{"formula": "MgAl2GeC3", "sg": "Pnma", "case": "(301) surface, from the bulk band edges", "xc": "ML-r2SCAN meta-GGA", "ionization potential [eV]": 4.44}
{"formula": "AlInSrO4", "sg": "Cmcm", "case": "(110) face, from the bulk band edges", "xc": "ML-HSE06 hybrid DFT", "ionization potential [eV]": 5.94}
{"formula": "ZnCu2CaSr2O6", "sg": "P4/mmm", "case": "(101) face, from the bulk band edges", "xc": "ML-r2SCAN meta-GGA", "ionization potential [eV]": 3.65}
{"formula": "Pd4Zr3Te2Sb2", "sg": "I-42m", "case": "(100) face, from the bulk band edges", "xc": "ML-HSE06 hybrid DFT", "ionization potential [eV]": 4.42}
{"formula": "YAlB2O6", "sg": "P63/m", "case": "(10-10) face, from the bulk band edges", "xc": "ML-HSE06 hybrid DFT", "ionization potential [eV]": 8.98}
{"formula": "HgAs2", "sg": "P-3m1", "case": "(10-13) surface, from the bulk band edges", "xc": "ML-HSE06 hybrid DFT", "ionization potential [eV]": 4.78}
{"formula": "VNbO5", "sg": "P42/m", "case": "(120) face, from the bulk band edges", "xc": "ML-r2SCAN meta-GGA", "ionization potential [eV]": 8.81}
{"formula": "cobalt arsenic sulfide (CoAsS)", "sg": "Pbca", "case": "(101) face, from the bulk band edges", "xc": "ML-r2SCAN meta-GGA", "ionization potential [eV]": 5.38}